- Sr6Si3Po6Se4S2 [Cm, monoclinic]: ML-r2SCAN+rVV10 average electron effective mass 0.36 m0